ML estimates for real and hypothetical materials

Compound, Symmetry, Case, Functional, Remark, Result
ZrC on AlGaN2(000-1), -, -, ML-r2SCAN, -, interfacial energy -0.12 J m⁻²
NiSr6(100) surface, P-1, -, ML-RPBE, -, energy of chlorine adsorption with the revised Perdew–Burke–Ernzerhof (RPBE) functional -2.93 eV
LaB6 on an AlGaN2(0001) substrate, -, -, ML-r2SCAN, -, interfacial energy 1.69 J m⁻²
CaGa2Se4 (calcium selenogallate), Fddd, "H at an interstitial site, growth conditions giving the lowest defect formation energy", ML-r2SCAN with HSE06 band edges, further charges may be stable, defect formation energy at mid-gap 1.90 eV
CaFr3Br5, I4/mcm, -, ML-HSE06, -, ε∞ 2.76
Sr4MgInSb8Pt6, P-42m, -, ML-r2SCAN, -, compression modulus 81 GPa
amorphous 47.1Ta2O5–42.6GeO2–10.3HfO2 (mol%), -, -, ML-r2SCAN, a learned potential made the glass, DC dielectric constant 14.0
V5O9, P-1, -, ML-r2SCAN+U, without LO-TO splitting, maximum zone-center phonon frequency (no LO-TO splitting) 736 1/cm
"LaAl0.75Sc0.25O3/NaTa0.5Sb0.5O3 heterostructure, strained to CaTiO3 (001)", -, -, an ML model of a dielectric-dependent hybrid + SOC, this method failed a lab check, valence-band edge of LaAl0.75Sc0.25O3 above that of NaTa0.5Sb0.5O3 0.73 eV
MnFe4Zn2P, I4/mcm, -, ML-r2SCAN, -, formation enthalpy -0.09 eV/atom
Pb10Th5Sr6Ba9O45, P4/mmm, -, ML-r2SCAN, -, CBM effective mass 0.41 m_0
amorphous 57TeO2–23GeO2–20PbO (mol%), -, -, ML-r2SCAN with HSE06's shift, a learned potential made the glass; this method failed a lab check, predicted E_Tauc 3.71 eV